Surrogate-model predictions

trigonal MgCl<sub>2</sub>(0001)/monoclinic HgCdO<sub>2</sub>(100) stack by surrogate r2SCAN+rVV10 → W<sub>sep</sub> 0.3 J m⁻²
hexagonal Mg(0001)/tetragonal Pr<sub>2</sub>O<sub>2</sub>Te(103) stack by surrogate r2SCAN+rVV10 (remark: this method failed a lab check: work of separation) → W<sub>sep</sub> 0.8 J m⁻²
oP<sub>10</sub>-CrB<sub>4</sub>(101)/hexagonal GaN(11-20) stack by surrogate r2SCAN+rVV10 (remark: this method failed a lab check: work of separation) → W<sub>sep</sub> 3.1 J m⁻²
pyrite-type PdAs<sub>2</sub>(100)/rhombohedral Ga<sub>2</sub>O<sub>3</sub>(0001) stack by surrogate r2SCAN+rVV10 (remark: this method failed a lab check: work of separation) → W<sub>sep</sub> 0.7 J m⁻²
rhombohedral Bi<sub>4</sub>Se<sub>3</sub>(0001)/tetragonal BaMoO<sub>4</sub>(101) stack by surrogate r2SCAN+rVV10 (remark: this method failed a lab check: work of separation) → W<sub>sep</sub> 0.3 J m⁻²
tetragonal ZnSnAs<sub>2</sub>(110)/orthorhombic LaYO<sub>3</sub>(100) stack by surrogate r2SCAN+rVV10 → W<sub>sep</sub> 1.3 J m⁻²
cubic CoAl(110)/tetragonal YB<sub>4</sub>(110) stack by surrogate r2SCAN+rVV10 → W<sub>sep</sub> 3.7 J m⁻²
orthorhombic InS(010)/trigonal AgScSe<sub>2</sub>(0001) stack by surrogate r2SCAN+rVV10 → W<sub>sep</sub> 0.8 J m⁻²
pyrite-type PdSb<sub>2</sub>(111)/cubic MgPd(111) stack by surrogate r2SCAN+rVV10 → W<sub>sep</sub> 3 J m⁻²
orthorhombic Ba<sub>2</sub>ZnSb<sub>2</sub>(110)/orthorhombic SrH<sub>2</sub>(100) stack by surrogate r2SCAN+rVV10 → W<sub>sep</sub> 0.4 J m⁻²
tetragonal AlGaAs<sub>2</sub>(100) [zincblende (110)]/hexagonal PbI<sub>2</sub>(0001) [4H polytype] stack by surrogate r2SCAN+rVV10 → W<sub>sep</sub> 0.2 J m⁻²
Cmcm Hf3AlN(001) on P63/mmc Tb(10-10) by surrogate r2SCAN+rVV10 → W<sub>sep</sub> 2.8 J m⁻²
B1 HoS(100)/oP<sub>10</sub>-CrB<sub>4</sub>(100) stack by surrogate r2SCAN+rVV10 → W<sub>sep</sub> 3 J m⁻²
rutile-type IrO<sub>2</sub>(100)/tetragonal MnIr(110) stack by surrogate r2SCAN+rVV10 → W<sub>sep</sub> 3.9 J m⁻²
hexagonal WC(11-20)/CaCu5-type ThIr<sub>5</sub>(10-10) stack by surrogate r2SCAN+rVV10 → W<sub>sep</sub> 5.5 J m⁻²
I-4 InPS4(100) on Pnma PbCl2(101) by surrogate r2SCAN+rVV10 → W<sub>sep</sub> 0.4 J m⁻²
Fm-3m Rb2S(111) on Fm-3m Li3Sb(111) by surrogate r2SCAN+rVV10 → W<sub>sep</sub> 0.5 J m⁻²
tetragonal Mo<sub>2</sub>B(001)/TiAl3-type NbGa<sub>3</sub>(001) stack by surrogate r2SCAN+rVV10 → W<sub>sep</sub> 5 J m⁻²
orthorhombic IrGe(001)/tetragonal NbP(101) stack by surrogate r2SCAN+rVV10 → W<sub>sep</sub> 3 J m⁻²
Ag(111) on BN(110) (zinc blende structure) by surrogate r2SCAN+rVV10 (remark: this method failed its lab check) → W<sub>sep</sub> 0.9 J m⁻²
cubic CrN(100)/cubic CuI(100) stack by surrogate r2SCAN+rVV10 → W<sub>sep</sub> 0.9 J m⁻²
hexagonal CaAgAs(0001)/cubic Cs<sub>2</sub>SnCl<sub>6</sub>(111) stack by surrogate r2SCAN+rVV10 → W<sub>sep</sub> 0.8 J m⁻²
Ag(111) deposited on YAlO<sub>3</sub>(010) (orthorhombic perovskite type) by surrogate r2SCAN+rVV10 (remark: this method failed a lab check: a work of adhesion's change between two substrates) → W<sub>sep</sub> 1.4 J m⁻²
cubic ScS(100)/orthorhombic perovskite KNbO<sub>3</sub>(100) stack by surrogate r2SCAN+rVV10 (remark: this method failed a lab check: work of separation) → W<sub>sep</sub> 0.3 J m⁻²